Estimates, from a fitted model

For each compound: ML-estimated forbidden gap [electron volts]; ML-estimated static dielectric constant ε_s; ML-estimated high-frequency dielectric constant; ML-estimated characteristic Debye temperature [K]
Rb5SbP4Se12 | 1.99, 9.3, 4.9, 142
GaSe0.24Te0.76 | 1.54, 10.8, 8, 190
CaSi0.06Ge0.94O3 | 4.72, 17.1, 3.7, 659
magnesium tungsten selenide (MgWSe4) | 1.10, 16.4, 9, 202
Ba0.9Mg0.1La2ZnS5 | 2.80, 20.3, 6.1, 284
Ga0.9O0.1C | 1.95, 12.7, 6.7, 539
Na0.1K0.9AsSe2 | 1.89, 12.6, 5.9, 163
lithium sodium chloride (Li0.09Na0.91Cl) | 8.30, 6.2, 2.4, 315
Li2CaO7P2 | 7.83, 7.3, 2.5, 523
Tl5Te5Cl0.8Br0.2 | 0.86, 36.6, 13, 111
Cd4Sb3S8Cl | 1.98, 35.3, 7.8, 209
P4Se3O3 | 2.89, 7.3, 4.8, 192
Tl0.86In0.9Sn0.14Se2 | 1.67, 29.5, 8, 150
erbium gold tin germanide (ErAuSn0.94Ge0.06) | 0.28, 21.1, 18, 260
cesium samarium tungsten oxide (CsSmW2O8) | 4.12, 13.1, 4.2, 294
RbNa2H4Cl3O2 (space group C2/c) | 6.53, 5.9, 2.3, 251